cadmium thioaluminate (space group I4̄, no. 82) by ML-r²SCAN (remark: without LO-TO splitting) → highest-frequency Γ mode without LO–TO splitting 459 cm⁻¹